Surrogate-model predictions

[ML-predicted r2SCAN] hexagonal La2O3, I_i in the +1 charge state: kinetic barrier to long-range diffusion = 0.94 eV
[surrogate HSE06] orthorhombic Si2N2O, extra, interstitial hydrogen atom next to a Ni_i interstitial: complex binding energy for total charge +2 = -0.81 eV